# Surrogate-model predictions for materials that may not exist

tetragonal Al1 As5 In4(120) slab [I-4]; ML-r²SCAN+rVV10; IP 5.19 eV
orthorhombic Hg1 In2 P4 Si1(110) slab [Pmn2_1]; ML-DFT (r2SCAN); IP 5.45 eV